Estimates, from a fitted model

# ML-estimated bandgap [electron-volts]; ML-estimated melting point [K]; ML-estimated shear modulus [GPa]; ML-estimated formation enthalpy [eV/atom]; ML-estimated atomic volume [Å³]
Sm2CaTe4 is 1.31 1700 19.8 -1.68 34.4
Mg2.56Zn0.44P2 is 1.95 1700 37.7 -0.78 20.1
BeSiP2 is 2.02 2000 72 -0.50 16.54
Ca0.92Zn0.08O is 6.37 2500 74 -3.17 13.61
In3PrTe6 is 0.63 1100 16.7 -0.75 32.6
SnSiS is 0.99 920 28.0 -0.35 22.1
HgZn10La2Se2S12 is 2.38 1500 28.2 -1.15 21.4
Sr2Co2Se2O3 is 1.11 1500 36.9 -1.83 16.63
AgTm2Rb2AsS7 is 2.18 1100 18.4 -1.37 25.5
La0.6Ga0.4As is 0.41 1600 38.7 -1.15 24.8
CsDyHgSe3 is 2.46 1300 15.8 -1.39 30.7
RePO0.75S0.25Cl8 (Pnma, No. 62) is 2.06 390 5.6 -0.86 26.3
GaCdAsSe (R3m, No. 160) is 1.35 1300 28.0 -0.54 25.1
InNaH4 is 4.66 400 7.3 -0.03 14.56
InHO1.9Cl0.1 is 3.91 1400 43.2 -1.58 10.72
Ca2Ge0.3Sn0.7 is 0.81 1600 20.7 -0.72 30.8